According to ML-r2SCAN+rVV10 with HSE06 band edges, orthorhombic perovskite-type NaTaO3(001) with a CuAu(101) overlayer has an electron barrier height of 0.45 eV. According to ML-r2SCAN+rVV10 with HSE06 band edges, La-terminated X1 oxyorthosilicate-type La2SiO5(010) with a Nb(110) overlayer has an electron barrier height of 1.73 eV.